Estimated by a model fitted to DFT

estimated r²SCAN+rVV10 gives a film of Bi (0001) on hexagonal NbN (10-11) a work of interfacial separation of 1.53 J/m2. estimated r²SCAN+rVV10 predicts that a film of Mo (110) on TlAlF4 (001) (remark: this method failed a lab check: work of separation) has a work of interfacial separation of 0.38 J/m2. estimated r²SCAN+rVV10 predicts that a film of Hf3Al3C5 (0001) on Si2N2O (010) (remark: this method failed a lab check: work of separation) has a work of interfacial separation of 2.72 J/m2. estimated r²SCAN+rVV10 predicts that a film of LaSe (100) on TbMg (110) has a work of interfacial separation of 1.04 J/m2. estimated r²SCAN+rVV10 predicts that Pnma LaInO3(110) on Pnna SnWO4(010) has a work of interfacial separation of 1.14 J/m2. estimated r²SCAN+rVV10 predicts that I4/mmm WSi2(001) on I4/mmm Ba4As2O(001) (remark: this method failed a lab check: work of separation) has a work of interfacial separation of 1.19 J/m2. estimated r²SCAN+rVV10 predicts that a film of BaSnF6 (11-20) on Bi2Te2S (0001) has a work of interfacial separation of 0.22 J/m2. estimated r²SCAN+rVV10 gives a film of Cu2GeTe3 (101) on Xe (111) (remark: this method failed a lab check: work of separation) a work of interfacial separation of 0.19 J/m2.